- amorphous Ge18Te41Se41: ML-r2SCAN+rVV10 (remark: a learned potential made the glass) mean coordination 2.4